Surrogate-model predictions for materials that may not exist.

When the (110) surface of FeCo3Ga4 (space group P4/mmm) is calculated with ML-r2SCAN, the WF is 4.76 eV. We ran ML-r2SCAN+rVV10 on tetragonal AgCdAuSnS4 (space group I-4) and found that its predicted band gap is 0.29 eV.